Estimated by a model fitted to DFT

[surrogate HSE06] wurtzite AlN (P63mc), C on N's site next to interstitial Fe (remark: shallow levels aren't counted): 0/-1 level relative to the VBM = 4.35 eV
[ML-predicted HSE06] CuAu-type InGaAs2, complex of one Hf atom in place of a host In atom and the N-on-As substitution at nearest-neighbour separation, an ordered alloy: binding energy (positive if they attract) (Fermi level at the valence band's top) = 0.04 eV
[surrogate HSE06] bulk 2H-MoS2, Na_Mo-W_Mo pair: binding energy for all-neutral constituents = 0.09 eV
[ML-predicted HSE06] α-quartz SiO2, one Fe atom in an interstitial position with one C atom in place of a host O atom as its nearest neighbour: pair binding energy (C_O(+1) + Fe_i(+1) → C_O–Fe_i(+2)) = 1.64 eV
[surrogate HSE06] monoclinic HfO2, Si replacing a Hf atom beside substitutional Be on the Hf sublattice: binding energy (attraction positive) for Be_Hf(+1) + Si_Hf(0) → Be_Hf–Si_Hf(+1) = 1.32 eV
[surrogate HSE06] tetragonal rutile SnO2, Hf substituting for Sn paired with a Mg atom occupying a Sn site: energy released by the reaction Hf_Sn(0) + Mg_Sn(-1) → Hf_Sn–Mg_Sn(-1) = 0.45 eV
[ML-HSE06] sphalerite ZnSe, one Ge atom in place of a host Zn atom and the C_Se substitutional defect side by side: binding energy at E_F = mid-gap = 2.31 eV
[surrogate r2SCAN] Y3Al5O12 (Ia-3d), Ge migration by the interstitial mechanism, garnet, charge +2: migration energy = 0.9 eV
[ML-estimated HSE06] fluorite CaF2, Ga_F-Zn_Ca complex: binding energy (positive if they attract) (between neutral defects) = 1.85 eV
[ML-predicted HSE06] beta-Ga2O3 (C2/m), Mn_Ga-Ti_Ga pair (remark: shallow levels aren't counted): transition level above valence band (+2/+1) = 1.28 eV
[estimated HSE06] zircon, ZrSiO4, Hf on Zr's site next to interstitial C (remark: shallow levels aren't counted): ε(+4/+2) − E_V = 2.57 eV
[ML-estimated HSE06] 4H-silicon carbide, Cl replacing C neighboring vanadium replacing C: E_bind (neutral defects, positive = bound) = 1.08 eV
[ML-HSE06] crystalline InGaZnO4, with Ga and Zn ordered in rows, complex of Li replacing a Ga atom and a W_Zn substitution (remark: shallow levels aren't counted): ε(+1/0) − E_V = 2.73 eV
[ML-estimated HSE06] wurtzite ZnO, nearest-neighbor pair of a cobalt interstitial and chlorine substituting for oxygen: fixed-charge binding energy (q = +3) = -1.2 eV
[ML-predicted HSE06] α-Al2O3, Fe replacing an Al atom next to Ge in place of one Al atom (remark: shallow levels aren't counted): -2/-3 level relative to the VBM = 7.68 eV
[ML-predicted HSE06] HfZrO4 (Pc), Br_O-Ta_Hf pair, an ordered alloy (remark: shallow levels aren't counted): transition level for +2/+1 relative to the VBM = 4.33 eV